At the ML-PBEsol level, Sc5Ge2Te2 (Cmce, no. 64) shows an estimated energy gap of 0.00 eV. At the ML-r²SCAN with HSE06's shift level, 70.1SiO2-29.9La2O3 glass (mol%) (remark: a learned potential made the glass; this method failed a lab check) shows an estimated E_Tauc of 6.34 eV.